Output of a DFT surrogate for possibly hypothetical materials (not simulated directly)

1. ScCd2CuIr2Se7 in Cm: ML-r2SCAN shifted to the HSE06 gap refractive index at 589 nm 3.8